Surrogate-model predictions

The Zn_Si-H_i complex in 4H-SiC was studied in ML-HSE06 (remark: shallow levels aren't counted), where its transition level above valence band (0/-1) equals 0.41 eV.

Within ML-predicted HSE06, a single Cd atom replacing Hf in the first coordination shell of an interstitial Fe atom in monoclinic HfO2 [P21/c] (remark: shallow levels aren't counted) is found to have a thermodynamic +2/+1 level above the valence band of 1.21 eV.

In replacing an Al atom paired with Mn at an Al site in 2H-AlN was studied in ML-predicted HSE06 (remark: shallow levels aren't counted), where its (0/-1) level measured from the valence band maximum equals 2.38 eV.

Within ML-estimated HSE06, a fluorine atom occupying an oxygen site paired with lithium on the silicon site in α-quartz SiO2 (remark: shallow levels aren't counted) is found to have a position of the +1/0 level above the VBM of 1.29 eV.

Within surrogate HSE06, tungsten at an aluminum site next to a vacant oxygen site in theta-Al2O3 [C2/m] (remark: shallow levels aren't counted) is found to have a +3/+2 level relative to the VBM of 2.03 eV.

Within estimated HSE06, As substituting for N paired with Hf at a Ga site in wurtzite GaN [P63mc] (remark: shallow levels aren't counted) is found to have a position of the +2/+1 level above the VBM of 0.04 eV.

A Cd atom occupying an Y site paired with substitutional I on the O sublattice in cubic Y2O3 [Ia-3] was studied in ML-predicted HSE06 (remark: shallow levels aren't counted), where its energy of the +4/+3 transition above the valence band top equals 0.24 eV.

Within ML-HSE06, As substituting for Zr in the first coordination shell of Ga occupying one O site in monoclinic ZrO2 (remark: shallow levels aren't counted) is found to have a +4/+2 level relative to the VBM of 2.33 eV.